{"compound": "VCr4Sb3S16", "space_group": "I-42d", "method": "ML-r2SCAN+U", "lead of parallel spins over the best other order [meV per magnetic atom]": -3}
{"compound": "Mg30CdFeO32", "space_group": "P4/mmm", "method": "ML-r2SCAN+U", "vibrational free energy (50 K) [meV/atom]": 72.2}